Machine-learning estimates, not calculations

Formula & Theory & Remark & Ideal work of separation [J/m²] \\
\hline
SrNbO$_3$ (010) (Pnma)/PdGa (100) (P2$_1$3) & ML-predicted r2SCAN+rVV10 & - & 1.94 \\
TaC (100) (Fm$\bar{3}$m)/CrN (100) (Fm$\bar{3}$m) & ML-predicted r2SCAN+rVV10 & this method failed a lab check: work of separation & 1.39 \\
P4/mmm MnPt(110) on Pm-3m SrTiO3(110) & ML-predicted r2SCAN+rVV10 & this method failed a lab check: work of separation & 1.37 \\
RuAl (110) (Pm$\bar{3}$m)/CaCN$_2$ (01$\bar{1}$2) (R$\bar{3}$m) & ML-predicted r2SCAN+rVV10 & this method failed a lab check: work of separation & 0.92 \\
GaSb (110) (F$\bar{4}$3m)/CuAlS$_2$ (110) (I$\bar{4}$2d) & ML-predicted r2SCAN+rVV10 & - & 0.47 \\
K$_2$Te (111) (Fm$\bar{3}$m)/Zr$_3$GeO$_8$ (101) (I$\bar{4}$2m) & ML-predicted r2SCAN+rVV10 & - & 1.08 \\
SnNb$_2$O$_6$ (100) (C2/c)/Mg$_2$PN$_3$ (100) (Cmc2$_1$) & ML-predicted r2SCAN+rVV10 & - & 1.01 \\
TmAu (100) (Pm$\bar{3}$m)/Fe$_3$Al$_2$Si$_4$ (010) (Cmcm) & ML-predicted r2SCAN+rVV10 & - & 3.32 \\